Predictions of a model fitted to DFT for possibly hypothetical materials (not simulated directly)

Calculations on a nitrogen atom occupying an oxygen lattice site in ErPO4 (erbium phosphate) (space group I41/amd) (optimal growth conditions for forming the defect) with ML-r²SCAN with HSE06 band edges (remark: further charges may be stable) yield a defect formation energy E^f for a mid-gap Fermi level of 1.13 eV.
Calculations on Ca5Sb3 on AlAs (001) with ML-r²SCAN with HSE06 band edges (remark: this method failed a lab check) yield a Schottky barrier to the conduction band of 0.60 eV.
With ML-r²SCAN+D3, we obtain for a-GaGeSiTeSe (atomic ratio Ga:Ge:Si:Te:Se = 11:36:5:40:8) (remark: a learned potential made the glass) a predicted bandgap energy with band tails omitted of 1.14 eV.
Calculations on the Ru(Mg) alloy at 700 K with ML-DFT-r2SCAN yield a grain-boundary segregation free energy ΔG_seg of -0.57 eV.
Calculations on a-GeAsTe (atomic ratio Ge:As:Te = 7:15:78) with an ML model of a learned potential yield a mass density of 5.54 g cm⁻³.
Calculations on a-SbTeSeS (atomic ratio Sb:Te:Se:S = 24:47:6:23) with ML-r²SCAN+rVV10 (remark: a learned potential made the glass) yield an E-modulus of 20.1 GPa.
With ML-DFT-r2SCAN, we obtain for Sr3HfGa5N3O8 (space group Ima2) an ion-clamped dielectric constant (r²SCAN) of 3.92.
Calculations on largely disordered BiPb/a-HfO2, interfacial oxygen 4.5 nm⁻² with ML-DFT-r2SCAN (remark: a learned potential made the glass) yield a work of separation W_sep without relaxation of 2.44 J m⁻².
Calculations on AlSc/a-HfO2 with ML-DFT-r2SCAN (remark: a learned potential made the glass; this method failed a lab check) yield an effective work function of the metal on the dielectric of 3.39 eV.
With ML-r²SCAN+rVV10 with HSE06 band edges, we obtain for the orthorhombic TiSi (210)/tetragonal Ca3BN3 (110) interface (remark: this method failed a lab check) a Schottky barrier to the conduction band of 0.15 eV.
Calculations on Cs2K3PuO6 (space group C2/m) with ML-DFT-r2SCAN yield a total (electronic + ionic) dielectric constant of 10.8.
Calculations on Ti4V2O13 (space group Ima2) with ML-r²SCANh yield an ε_inf of 5.92.